1. glassy La0.76Ca0.24O1.38: ML-r2SCAN+rVV10 (remark: a learned potential made the glass) material density 5.55 g cm⁻³
2. amorphous Co37Ni32Si31 oxide: ML-r2SCAN+rVV10 (remark: a learned potential made the glass) material density 4.19 g cm⁻³
3. amorphous Hf76Pb20Ti4 oxide: ML-r2SCAN+rVV10 (remark: a learned potential made the glass) material density 9.00 g cm⁻³
4. glassy Zn0.82W0.18O1.36: ML-r2SCAN+rVV10 (remark: a learned potential made the glass) material density 6.03 g cm⁻³
5. amorphous Ge15Sb3Te82: ML-r2SCAN+rVV10 (remark: a learned potential made the glass) material density 5.55 g cm⁻³
6. amorphous Si44Al32B24 oxynitride with 16% N: ML-r2SCAN+rVV10 (remark: a learned potential made the glass) material density 2.46 g cm⁻³
7. glassy silicon yttrium aluminum oxynitride (Y/(Si+Y+Al) = 0.4, Al/(Si+Y+Al) = 0.09, N/(N+O) = 0.44): ML-r2SCAN+rVV10 (remark: a learned potential made the glass) material density 3.94 g cm⁻³
8. amorphous Ge30In49Ba21: ML-r2SCAN+rVV10 (remark: a learned potential made the glass) material density 5.83 g cm⁻³
9. amorphous zirconium calcium silicon oxide (Ca/(Zr+Ca+Si) = 0.18, Si/(Zr+Ca+Si) = 0.07): ML-r2SCAN+rVV10 (remark: a learned potential made the glass) material density 4.85 g cm⁻³
10. glassy Zn0.33Si0.32Te0.26La0.09O1.62: ML-r2SCAN+rVV10 (remark: a learned potential made the glass) material density 4.61 g cm⁻³
11. glassy Sr0.92Mg0.08O: ML-r2SCAN+rVV10 (remark: a learned potential made the glass) material density 4.31 g cm⁻³
12. glassy silicon boron oxynitride (B/(Si+B) = 0.07, N/(N+O) = 0.35): ML-r2SCAN+rVV10 (remark: a learned potential made the glass) material density 2.51 g cm⁻³
13. glassy Nb0.68Hf0.32O2.34: ML-r2SCAN+rVV10 (remark: a learned potential made the glass) material density 5.60 g cm⁻³
14. glassy Nb0.56Si0.44O2.28: ML-r2SCAN+rVV10 (remark: a learned potential made the glass) material density 3.29 g cm⁻³
15. glassy Si0.63B0.22Ba0.15O1.74: ML-r2SCAN+rVV10 (remark: a learned potential made the glass) material density 2.80 g cm⁻³
16. glassy boron silicon oxynitride (Si/(B+Si) = 0.4, N/(N+O) = 0.54): ML-r2SCAN+rVV10 (remark: a learned potential made the glass) material density 2.27 g cm⁻³
17. glassy aluminum calcium boron barium oxynitride (Ca/(Al+Ca+B+Ba) = 0.32, B/(Al+Ca+B+Ba) = 0.22, Ba/(Al+Ca+B+Ba) = 0.06, N/(N+O) = 0.39): ML-r2SCAN+rVV10 (remark: a learned potential made the glass) material density 3.04 g cm⁻³
18. glassy P0.24Se0.76: ML-r2SCAN+rVV10 (remark: a learned potential made the glass) material density 3.86 g cm⁻³
19. amorphous In44Sn28W28 oxide: ML-r2SCAN+rVV10 (remark: a learned potential made the glass) material density 6.76 g cm⁻³
20. melt-quenched amorphous Nb0.58Zr0.24Sc0.04B0.14: ML-r²SCAN (remark: a learned potential made the glass) material density 7.21 g cm⁻³
21. glassy Si0.54B0.35Ge0.11O1.82: ML-r2SCAN+rVV10 (remark: a learned potential made the glass) material density 2.26 g cm⁻³
22. melt-quenched amorphous Sr0.61Ti0.22Fe0.1Ni0.07: ML-r²SCAN (remark: a learned potential made the glass) material density 3.34 g cm⁻³
23. glassy silicon yttrium oxynitride (Y/(Si+Y) = 0.41, N/(N+O) = 0.48): ML-r2SCAN+rVV10 (remark: a learned potential made the glass) material density 3.95 g cm⁻³
24. amorphous Si46Sr43Al11 oxide: ML-r2SCAN+rVV10 (remark: a learned potential made the glass) material density 3.49 g cm⁻³